Calculated results with some random noise added

compound; system; theory; remark; result
β-Ga2O3; Ni interstitial in charge state +2, unpaired electrons: 2; approximate r2SCAN; -; migration barrier (along [0 1 0]) 0.36 eV
α-quartz SiO2; first-neighbour pair formed by C on the O sublattice and a vacancy on the O sublattice; approximate HSE06; C_O–v_O(+1) has rearranged away from the named sites; complex binding energy, C_O(+1) + v_O(0) → C_O–v_O(+1) 3.22 eV